{"compound": "Cd3BeSe4", "space_group": "P-43m", "system": "In on Cd's site", "method": "an ML model of the study of a defect (r2SCAN+rVV10, against HSE06's band edges, with one trapped carrier's self-interaction removed)", "remark": "further charges may be stable", "ΔEf of the defect at midgap under optimal growth conditions for its formation [eV]": -0.31}
{"compound": "MnP2O7", "space_group": "P21/c", "system": "Mn-site vanadium, in the growth that favours it most", "method": "ML-r2SCAN with HSE06 band edges", "remark": "further charges may be stable", "formation energy (EF = Eg/2) [eV]": 0.29}
{"compound": "CdBeS2", "space_group": "Pna21", "system": "Ag on Cd's site, in the growth that favours it most", "method": "ML-r2SCAN with HSE06 band edges", "remark": "further charges may be stable", "formation energy (EF = Eg/2) [eV]": 0.02}
{"compound": "CdTe", "space_group": "F-43m", "system": "In on Cd's site, in the growth that favours it most", "method": "ML-r2SCAN+rVV10 with HSE06 band edges", "remark": "further charges may be stable", "formation energy (EF = Eg/2) [eV]": -0.05}
{"compound": "CdSnAsP", "space_group": "I212121", "system": "Sn on the Cd site, in the growth that favours it most", "method": "ML-r2SCAN+rVV10 with HSE06 band edges", "remark": "further charges may be stable", "formation energy (EF = Eg/2) [eV]": 0.25}
{"compound": "Mg2InNbN4", "space_group": "I-42m", "system": "Cu interstitial defect", "method": "an ML model of the study of a defect (r2SCAN, against HSE06's band edges)", "remark": "further charges may be stable", "ΔEf of the defect at midgap under optimal growth conditions for its formation [eV]": 2.49}
{"compound": "yttrium dioxymonocyanamide", "space_group": "Immm", "system": "O-site Ru, in the growth that favours it most", "method": "ML-r2SCAN+rVV10 with HSE06 band edges", "remark": "further charges may be stable", "formation energy (EF = Eg/2) [eV]": 4.29}
{"compound": "WFe15P64", "space_group": "P1", "system": "vacancy on the Fe sublattice, in the growth that favours it most", "method": "ML-r2SCAN+rVV10 with HSE06 band edges", "remark": "further charges may be stable", "formation energy (EF = Eg/2) [eV]": 2.48}
{"compound": "strontium selenide", "space_group": "Fm-3m", "system": "vacancy on the Se sublattice, in the growth that favours it most", "method": "ML-r2SCAN+rVV10 with HSE06 band edges", "remark": "further charges may be stable", "formation energy (EF = Eg/2) [eV]": -0.52}
{"compound": "MgHg2ZnSe4", "space_group": "I-42m", "system": "Zn-site In, in the growth that favours it most", "method": "ML-r2SCAN+rVV10 with HSE06 band edges", "remark": "further charges may be stable", "formation energy (EF = Eg/2) [eV]": -0.33}
{"compound": "ZnSnSbAs", "space_group": "Cc", "system": "Sb-site Ga, in the growth that favours it most", "method": "ML-r2SCAN+rVV10 with HSE06 band edges", "remark": "further charges may be stable", "formation energy (EF = Eg/2) [eV]": 1.09}
{"compound": "MgBiNdO4", "space_group": "P1", "system": "O-site F", "method": "an ML model of the study of a defect (r2SCAN, against HSE06's band edges)", "remark": "further charges may be stable", "ΔEf of the defect at midgap under optimal growth conditions for its formation [eV]": 0.28}
{"compound": "Ba2MgZr2WCO12", "space_group": "P21/c", "system": "Ba on the Mg site, in the growth that favours it most", "method": "ML-r2SCAN with HSE06 band edges", "remark": "further charges may be stable", "formation energy (EF = Eg/2) [eV]": 2.19}
{"compound": "copper zinc silicon sulfide", "space_group": "Pmn21", "system": "Cu-site Tb, in the growth that favours it most", "method": "ML-r2SCAN with HSE06 band edges", "remark": "further charges may be stable", "formation energy (EF = Eg/2) [eV]": 3.76}
{"compound": "NaZn(CO3)(OH)", "space_group": "P-1", "system": "vacancy on the H sublattice, in the growth that favours it most", "method": "ML-r2SCAN with HSE06 band edges", "remark": "further charges may be stable", "formation energy (EF = Eg/2) [eV]": 1.08}
{"compound": "NaMg4As3", "space_group": "R-3m", "system": "vacancy on the Mg sublattice, in the growth that favours it most", "method": "ML-r2SCAN with HSE06 band edges", "remark": "further charges may be stable", "formation energy (EF = Eg/2) [eV]": 0.83}
{"compound": "CdGa4Sb4Te", "space_group": "R3m", "system": "vacancy on the Cd sublattice, in the growth that favours it most", "method": "ML-r2SCAN+rVV10 with HSE06 band edges", "remark": "further charges may be stable", "formation energy (EF = Eg/2) [eV]": 0.56}
{"compound": "Pb9Se7S3", "space_group": "Cmcm", "system": "Se-site I, in the growth that favours it most", "method": "ML-r2SCAN+rVV10 with HSE06 band edges", "remark": "further charges may be stable", "formation energy (EF = Eg/2) [eV]": 0.32}
{"compound": "tetragonal zirconium oxide", "system": "Zr-site La", "method": "an ML model of the study of a defect (r2SCAN, against HSE06's band edges)", "remark": "further charges may be stable", "ΔEf of the defect at midgap under optimal growth conditions for its formation [eV]": 0.83}
{"compound": "K2C3O5N4", "space_group": "P21/c", "system": "C interstitial, in the growth that favours it most", "method": "ML-r2SCAN with HSE06 band edges", "remark": "further charges may be stable", "formation energy (EF = Eg/2) [eV]": 3.19}
{"compound": "GaP2O2N3", "space_group": "Pbam", "system": "Ni on Ga's site", "method": "an ML model of the study of a defect (r2SCAN, against HSE06's band edges)", "remark": "further charges may be stable", "ΔEf of the defect at midgap under optimal growth conditions for its formation [eV]": 1.17}
{"compound": "Sb16Se21O3", "space_group": "P-1", "system": "vacancy on the O sublattice, in the growth that favours it most", "method": "ML-r2SCAN+rVV10 with HSE06 band edges", "remark": "further charges may be stable", "formation energy (EF = Eg/2) [eV]": 0.63}
{"compound": "Ti3Sn3Pb2O14", "space_group": "P21/m", "system": "Pb on Sn's site, in the growth that favours it most", "method": "ML-r2SCAN with HSE06 band edges", "remark": "further charges may be stable", "formation energy (EF = Eg/2) [eV]": 1.29}
{"compound": "Ra5Si2N6", "space_group": "P212121", "system": "K on Ra's site", "method": "an ML model of the study of a defect (r2SCAN, against HSE06's band edges, with one trapped carrier's self-interaction removed)", "remark": "further charges may be stable", "ΔEf of the defect at midgap under optimal growth conditions for its formation [eV]": 1.08}